* junction between LaScO3 and BaTiO3 on KTaO3(001): an ML model of a dielectric-dependent hybrid+SOC (remark: this method failed a lab check) valence-band edge of LaScO3 above that of BaTiO3 -0.25 eV
* KTa0.75Sb0.25O3/CaSnO3 on LaGa0.5Sc0.5O3(001): an ML model of a dielectric-dependent hybrid+SOC (remark: this method failed a lab check) valence-band edge of KTa0.75Sb0.25O3 above that of CaSnO3 0.36 eV
* junction between KTaO3 and KTaxSb1−xO3 (x = 0.5) on Ba0.5Pb0.5TiO3(001): an ML model of a dielectric-dependent hybrid+SOC (remark: this method failed a lab check) valence-band edge of KTaO3 above that of KTa0.5Sb0.5O3 0.32 eV
* junction between KTaxNb1−xO3 (x = 0.75) and K0.5Na0.5Ta0.75Nb0.25O3 on KTaO3(001): an ML model of a dielectric-dependent hybrid+SOC (remark: this method failed a lab check) valence-band edge of KTa0.75Nb0.25O3 above that of K0.5Na0.5Ta0.75Nb0.25O3 -0.03 eV
* junction between NaTaO3 and SrGeO3 on AgTaO3(001): an ML model of a dielectric-dependent hybrid+SOC (remark: this method failed a lab check) valence-band edge of NaTaO3 above that of SrGeO3 -0.45 eV
* junction between SrSnO3 and NaTaO3 on KTaO3(001): an ML model of a dielectric-dependent hybrid+SOC (remark: this method failed a lab check) valence-band edge of SrSnO3 above that of NaTaO3 -0.47 eV
* junction between SrHfO3 and NaSbO3 on BaSn0.25Ti0.75O3(001): an ML model of a dielectric-dependent hybrid+SOC (remark: this method failed a lab check) valence-band edge of SrHfO3 above that of NaSbO3 0.10 eV
* junction between LaGaxSc1−xO3 (x = 0.5) and KTaxSb1−xO3 (x = 0.5) on Sr0.5Pb0.5Zr0.5Sn0.5O3(001): an ML model of a dielectric-dependent hybrid+SOC (remark: this method failed a lab check) valence-band edge of LaGa0.5Sc0.5O3 above that of KTa0.5Sb0.5O3 0.26 eV
* junction between β-AlxIn1−xGaO3 (x = 0.75) and β-Al0.5In0.25Ga1.25O3 on β-In0.25Ga1.75O3(010): an ML model of a dielectric-dependent hybrid+SOC (remark: this method failed a lab check) valence-band edge of β-Al0.75In0.25GaO3 above that of β-Al0.5In0.25Ga1.25O3 -0.08 eV
* junction between SrxPb1−xTiO3 (x = 0.5) and CaZrO3 on PbTiO3(001): an ML model of a dielectric-dependent hybrid+SOC (remark: this method failed a lab check) valence-band edge of Sr0.5Pb0.5TiO3 above that of CaZrO3 1.44 eV
* junction between AgNbO3 and LaxBi1−xLuO3 (x = 0.5) on KTa0.5Sb0.5O3(001): an ML model of a dielectric-dependent hybrid+SOC (remark: this method failed a lab check) valence-band edge of AgNbO3 above that of La0.5Bi0.5LuO3 -0.32 eV
* junction between β-AlInxGa1−xO3 (x = 0.5) and β-Al0.5In0.25Ga1.25O3 on β-Al0.5In0.5GaO3(010): an ML model of a dielectric-dependent hybrid+SOC (remark: this method failed a lab check) valence-band edge of β-AlIn0.5Ga0.5O3 above that of β-Al0.5In0.25Ga1.25O3 -0.19 eV
* junction between Ca0.5Pb0.5Zr0.75Sn0.25O3 and BiAlO3 on LSAT(001): an ML model of a dielectric-dependent hybrid+SOC (remark: this method failed a lab check) valence-band edge of Ca0.5Pb0.5Zr0.75Sn0.25O3 above that of BiAlO3 0.59 eV
* junction between β-AlInxGa1−xO3 (x = 0.25) and β-(ScxGa1−x)2O3 (x = 0.25) on β-Al0.25Ga1.75O3(010): an ML model of a dielectric-dependent hybrid+SOC (remark: this method failed a lab check) valence-band edge of β-AlIn0.25Ga0.75O3 above that of β-Sc0.5Ga1.5O3 -0.12 eV
* junction between β-Ga2O3 and β-(AlxGa1−x)2O3 (x = 0.125) on β-AlIn0.5Ga0.5O3(010): an ML model of a dielectric-dependent hybrid+SOC (remark: this method failed a lab check) valence-band edge of β-Ga2O3 above that of β-Al0.25Ga1.75O3 -0.03 eV
* PbSnO3/Sr0.5Ca0.5HfO3 on LaLuO3(001): an ML model of a dielectric-dependent hybrid+SOC (remark: this method failed a lab check) valence-band edge of PbSnO3 above that of Sr0.5Ca0.5HfO3 0.88 eV
* junction between β-Al0.25In0.25Ga1.5O3 and β-Sc2O3 on β-Al0.5Ga1.5O3(001): an ML model of a dielectric-dependent hybrid+SOC (remark: this method failed a lab check) valence-band edge of β-Al0.25In0.25Ga1.5O3 above that of β-Sc2O3 0.00 eV
* junction between SrxCa1−xHfO3 (x = 0.5) and SrxPb1−xHfO3 (x = 0.5) on LaScO3(001): an ML model of a dielectric-dependent hybrid+SOC (remark: this method failed a lab check) valence-band edge of Sr0.5Ca0.5HfO3 above that of Sr0.5Pb0.5HfO3 -1.23 eV
* Sr0.5Pb0.5ZrO3/LaGa0.5Y0.5O3 on KTaO3(001): an ML model of a dielectric-dependent hybrid+SOC (remark: this method failed a lab check) valence-band edge of Sr0.5Pb0.5ZrO3 above that of LaGa0.5Y0.5O3 0.93 eV
* junction between BaSnxTi1−xO3 (x = 0.75) and KTaxSb1−xO3 (x = 0.75) on Ba0.5Sr0.5ZrO3(001): an ML model of a dielectric-dependent hybrid+SOC (remark: this method failed a lab check) valence-band edge of BaSn0.75Ti0.25O3 above that of KTa0.75Sb0.25O3 -0.07 eV
* junction between BaZrxSn1−xO3 (x = 0.5) and PbSnxTi1−xO3 (x = 0.25) on BaHf0.5Ge0.5O3(001): an ML model of a dielectric-dependent hybrid+SOC (remark: this method failed a lab check) valence-band edge of BaZr0.5Sn0.5O3 above that of PbSn0.25Ti0.75O3 -1.34 eV
* junction between NaTaxNb1−xO3 (x = 0.5) and NaTaxSb1−xO3 (x = 0.5) on KTa0.25Nb0.75O3(001): an ML model of a dielectric-dependent hybrid+SOC (remark: this method failed a lab check) valence-band edge of NaTa0.5Nb0.5O3 above that of NaTa0.5Sb0.5O3 0.46 eV
* junction between NaSbO3 and PbGeSe3 on SrTiO3(001): an ML model of a dielectric-dependent hybrid+SOC (remark: this method failed a lab check) valence-band edge of NaSbO3 above that of PbGeSe3 -1.51 eV
* junction between β-(AlxIn1−x)2O3 (x = 0.75) and β-Al0.5In0.25Ga1.25O3 on β-Al0.75In0.25GaO3(−201): an ML model of a dielectric-dependent hybrid+SOC (remark: this method failed a lab check) valence-band edge of β-Al1.5In0.5O3 above that of β-Al0.5In0.25Ga1.25O3 -0.21 eV